Estimates for ideal, clean interfaces

estimated r2SCAN+rVV10 gives PdHg(101)/Nb2O5(100) (remark: this method failed a lab check: work of separation) an interfacial work of separation of 0.76 J m-2. estimated r2SCAN+rVV10 gives CdTe(111)B/SnS(100) an interfacial work of separation of 0.43 J m-2. estimated r2SCAN+rVV10 gives ZrB2(10-11)/Ar(111) (remark: this method failed a lab check: work of separation) an interfacial work of separation of 0.25 J m-2. estimated r2SCAN+rVV10 predicts that Fe2B(001)/Ge(100) (remark: this method failed a lab check: work of separation) has an interfacial work of separation of 2.51 J m-2. estimated r2SCAN+rVV10 gives InGaP2(100) [zincblende (110)]/cubic CdS(110) an interfacial work of separation of 1.44 J m-2. estimated r2SCAN+rVV10 predicts that Mo2GaC(0001)/Ba4As2O(001) (remark: this method failed a lab check: work of separation) has an interfacial work of separation of 1.84 J m-2. estimated r2SCAN+rVV10 gives F-43m ScAuSn(100) on P4/nmm BaHCl(001) an interfacial work of separation of 0.69 J m-2. estimated r2SCAN+rVV10 gives Y2MoO6(010)/SiGe(110) an interfacial work of separation of 1.67 J m-2. estimated r2SCAN+rVV10 predicts that Cmcm ZrGe2(021) on P42/mnm RuO2(110) has an interfacial work of separation of 2.23 J m-2. estimated r2SCAN+rVV10 gives Nb5Si3(110)/Rb2Se(110) (remark: this method failed a lab check: work of separation) an interfacial work of separation of 0.98 J m-2. estimated r2SCAN+rVV10 gives Co(0001) bonded to HfSiO4(101) (remark: this method failed a lab check: a work of adhesion's change between two substrates) an interfacial work of separation of 1.33 J m-2. estimated r2SCAN+rVV10 gives Sn(100) on HfO2(001) (tetragonal zirconia structure) (remark: this method failed a lab check: a work of adhesion's change between two substrates) an interfacial work of separation of 0.46 J m-2. estimated r2SCAN+rVV10 gives Al(111) bonded to TiAl-terminated Ti3AlC(001) (remark: this method has passed no lab check, and failed one on pairs that react) an interfacial work of separation of 2.44 J m-2. estimated r2SCAN+rVV10 predicts that CdTe(100)/AgScO2(01-12) has an interfacial work of separation of 0.62 J m-2. estimated r2SCAN+rVV10 gives tetragonal YSi2(103)/Pd(110) an interfacial work of separation of 4.13 J m-2. estimated r2SCAN+rVV10 gives Pt3Ge(112)/Ba3SnO(110) an interfacial work of separation of 2.52 J m-2. estimated r2SCAN+rVV10 predicts that AlP(110)/NdRhO3(100) has an interfacial work of separation of 2.5 J m-2. estimated r2SCAN+rVV10 gives ZnSnAs2(100)/Ba2PbO4(001) an interfacial work of separation of 1 J m-2. estimated r2SCAN+rVV10 gives Pt3Sn(111) bonded to Na2O(110) (remark: this method failed a lab check: a work of adhesion's change between two substrates) an interfacial work of separation of 1.16 J m-2. estimated r2SCAN+rVV10 gives ZnO(10-10)/CuBSe2(110) an interfacial work of separation of 0.65 J m-2. estimated r2SCAN+rVV10 gives IrGe(011)/Ba2ZnN2(110) (remark: this method failed a lab check: work of separation) an interfacial work of separation of 1.95 J m-2. estimated r2SCAN+rVV10 predicts that CaCd2P2(0001)/Rb2SnCl6(111) has an interfacial work of separation of 0.48 J m-2. estimated r2SCAN+rVV10 predicts that Ni(001) bonded to Y2Si2O7(111) (remark: this method failed a lab check: a work of adhesion's change between two substrates) has an interfacial work of separation of 1.22 J m-2. estimated r2SCAN+rVV10 gives ThNi2(10-10)/TaC(100) an interfacial work of separation of 3.05 J m-2. estimated r2SCAN+rVV10 gives CuCrO2(1-102)/Ba3TiS5(001) an interfacial work of separation of 1.04 J m-2. estimated r2SCAN+rVV10 predicts that HfB2(0001)/NaO(0001) (remark: this method failed a lab check: work of separation) has an interfacial work of separation of 3.03 J m-2. estimated r2SCAN+rVV10 predicts that ZrPtGe(101)/Ba3As2O8(0001) (remark: this method failed a lab check: work of separation) has an interfacial work of separation of 1.07 J m-2. estimated r2SCAN+rVV10 predicts that P-3m1 Ta2C(0001) on Pm-3m LaCd(111) has an interfacial work of separation of 2.8 J m-2. estimated r2SCAN+rVV10 predicts that Cu(110)/CoAl(100) has an interfacial work of separation of 4.5 J m-2. estimated r2SCAN+rVV10 gives WSi2(110)/GaP(110) (remark: this method failed a lab check: work of separation) an interfacial work of separation of 1.7 J m-2. estimated r2SCAN+rVV10 gives NiB(010)/BeO2H2(001) (remark: this method failed a lab check: work of separation) an interfacial work of separation of 0.32 J m-2. estimated r2SCAN+rVV10 gives Co2FeSi(110)/AlF3(10-14) (remark: this method failed a lab check: work of separation) an interfacial work of separation of 0.49 J m-2.